Note: every value here is a machine-learned estimate of the named method's result; none was calculated or measured. Some random noise has been added.

The ML-estimated HSE06 number for the binding energy (separated minus paired, all defects neutral) of Cr substituting for Mo and W on the Mo sublattice side by side in monolayer MoS2 is about 1.1 eV.
For one Hf atom in place of a host W atom as a nearest neighbour of the Pd adatom in monolayer WSe2, the ML-estimated HSE06 binding energy (separated minus paired, all defects neutral) is 2.3 eV.
System: Sb on the Zn sublattice and the Mn interstitial on neighbouring sites in zinc-blende ZnTe; functional: ML-estimated HSE06; binding energy (energy released when two neutral defects form a neutral pair): 1.43 eV.
Turning to Sn at a site normally held by W in the first coordination shell of a single F adatom in monolayer WS2 (remark: all defects neutral), the ML-estimated HSE06 defect-pair binding energy amounts to 1.2 eV.
ML-estimated HSE06 puts the neutral-pair binding energy (positive when the pair is more stable than its separate neutral parts) for the F-on-O substitution paired with Sn occupying one Ti site at nearest-neighbour distance in rutile TiO2 at about 0.5 eV.
The predicted pair dissociation energy (energy needed to split the neutral pair into isolated neutral defects) for a complex of the P_O substitutional defect and P substituting for Cu at nearest-neighbour separation in cuprite Cu2O, using ML-estimated HSE06, is 1.91 eV.
For a complex of interstitial Sc and an interstitial Mn atom at nearest-neighbour separation in bixbyite Sc2O3 (remark: all defects neutral), the ML-estimated HSE06 defect-pair binding energy is -0.45 eV.
The ML-estimated HSE06 data give the neutral complex binding energy for Ba at a site normally held by Zn immediately neighbouring Nb at a site normally held by Zn in zinc-blende ZnSe as about 0.7 eV.
For a pair of adjacent defects in InGaAs2 (P-4m2) comprising Ti at an interstitial site and Ca occupying one In site (remark: all defects neutral), we find the ML-estimated HSE06 pair binding energy to be about 1.5 eV.
In the ML-estimated HSE06 description of a complex of O substituting for S and Te substituting for S at nearest-neighbour separation in WS2 (P63/mmc), the pair stabilization energy (energy saved by combining two neutral defects into a neutral complex) is 0.40 eV.
Estimated pairing energy (isolated neutral defects minus neutral pair, positive if bound) for the nearest-neighbour configuration of the Mo_i defect and one Au atom in an interstitial position in zinc-blende CdTe (ML-estimated HSE06): 1.2 eV.
For reference, the ML-estimated HSE06 pair stabilization energy (energy saved by combining two neutral defects into a neutral complex) for an interstitial Pd atom and the Pd_Zr substitutional defect side by side in monoclinic ZrO2 is 5.38 eV.
Our ML-estimated HSE06 estimate of the binding energy (separated minus paired, all defects neutral) for the Zr_B substitutional defect and substitutional Cr on the B site on neighbouring sites in bulk hexagonal BN is 1.2 eV.
